Approximate values: calculated results with some random noise added.

With the approximate DFT (r2SCAN) functional, the (2-/-) defect level above the top of the valence band for a complex of a silicon substitutional on boron and a magnesium substitutional on boron in h-boron nitride (remark: the host may rearrange around Mg_B–Si_B(-1); the host may rearrange around Mg_B–Si_B(-2)) works out to about 3.85 eV.
If you need the φ_Bn for Ta3B4 deposited on gallium nitride (10-10) (remark: this method failed its lab check), approximate r2SCAN with HSE06 band edges gives about 0.68 eV.
In this work, the E(impurity at interface) − E(impurity in bulk Ge) for Bi replacing Ge or Si at the interface between Ge and the Si(110) substrate (1.59×10¹⁴ cm⁻²) at the approximate hybrid DFT (HSE06) level is 0.06 eV.
The predicted lowest energy found at a separation of 3.57 Å relative to the nearest-neighbor pair (charge state -1) for a complex of a silicon substitutional on gallium and a carbon substitutional on oxygen in beta-gallium oxide (C2/m), using approximate DFT (r2SCAN), is about 0.19 eV.
Estimated grain boundary segregation energy per defect for the Ru(10-13) GB with C_i at site 1 (approximate r2SCAN (VASP, on a learned potential's structure, coarse mesh)): -1.1 eV.
Checked the approximate r2SCAN+rVV10 with HSE06 band edges valence band step from the substrate to the film for rubidium selenide (111) [Fm-3m]/iron diselenide (001) [Pnnm] and got -1.27 eV.
Applied to diffusion of interstitial gold in rock salt magnesium oxide (singly negative), approximate hybrid DFT (HSE06) gives the 3D migration barrier as 1.05 eV.
For the pair binding energy (energy released on pairing) for Fermi energy at the valence band edge of a complex of hydrogen in an interstitial position and a vacancy on the boron sublattice in cubic boron arsenide (F-43m), approximate hybrid DFT (HSE06) yields about 1.85 eV.
The value we adopt for the approximate DFT (r2SCAN) lowest energy found at a separation of 4.9 Å relative to the nearest-neighbor pair (charge state 0) of Mg on In's site next to Se on P's site in zinc-blende InP (F-43m) is about 0.10 eV.
Going by approximate hybrid DFT (HSE06), the E_mig along [0 0 1] for diffusion of interstitial boron in polar orthorhombic hafnium oxide (triply positive) should be 0.82 eV.
